Estimated by a model fitted to DFT

| compound | functional | remark | work of separation W_sep [J/m2] |
|---|---|---|---|
| ZnP2(001)/HfGeO4(001) | ML-estimated r2SCAN+rVV10 | - | 0.8 |
| NdHg(100)/BaSiF6(11-20) | ML-estimated r2SCAN+rVV10 | this method failed a lab check: work of separation | 0.7 |